Properties predicted by machine learning for materials that may not exist:

BeGa2SiN4 (I-42m), Al on Be's site | ML-r²SCAN with HSE06 band edges (remark: further charges may be stable) | charge-state transition level (+1/0) referenced to the VBM 4.50 eV
tetragonal GaZnCo₄Fe₂ (P4/mmm, tetragonal) | ML-r2SCAN | bulk modulus K 189 GPa
tetragonal RhNa₄O₅ (I4, tetragonal) | ML-r2SCAN | me* 16.9 m_0
ZrFe3Ge2 (P21/m), (10-1) surface | ML-r2SCAN | surface energy σ 1.59 J m-2
WSe₂(0001) (P6₃/mmc) covered by ScNbO₄(110) (P2/c) | ML-r²SCAN+rVV10 with HSE06 band edges | valence band offset ΔEv (positive if lower in WSe₂) -2.92 eV
V2Se9 (P-1), (1-10) surface, from the bulk band edges | ML-HSE06 | valence band maximum below the vacuum level 5.53 eV
a-Hf₁₈.₄Zr₉.₂Y₄.₁Si₂.₄O₆₆ | ML-r²SCAN+rVV10 (remark: a learned potential made the glass) | elastic modulus 137 GPa
C14H8CuF4N4O4 (P-1) | ML-r²SCAN+rVV10 and HSE06 | static k value 3.86
YPb₃/β-Ga₂O₃(100) interface | ML-r²SCAN with HSE06 band edges (remark: this method failed a lab check) | n-type SBH 0.21 eV
hexagonal Mo₃Bi₂Ge (P6₃/mmc, hexagonal), (213̄0) surface | ML-r²SCAN+rVV10 | work function φ 4.24 eV
tetragonal K₂CsBS₃ (I4mm, tetragonal) | ML-r²SCAN+rVV10 | me* 1.41 m_0
amorphous Si12Sb21S50Se17 | ML-r²SCAN with HSE06's shift (remark: a learned potential made the glass; this method failed a lab check) | predicted Tauc gap 1.94 eV
amorphous La28In45Se27 | ML-r2SCAN (remark: a learned potential made the glass) | static relative permittivity εr 24.0
triclinic CuLi₄FrB₂S₆ (P1̄, triclinic) | ML-r2SCAN | me* 1.42 m_0
cubic Al₃InP₄ (P4̄3m, cubic), substitutional B on the Al site | an ML model of the study of a defect (r²SCAN, against HSE06's band edges) (remark: further charges may be stable) | energy of formation of the defect with the Fermi energy at the gap centre, in the growth limit that favours it 1.41 eV
tetragonal In₄MgN₅ (I4̄, tetragonal), (110) surface | ML-r²SCAN+rVV10 | surface energy σ 1.56 J m-2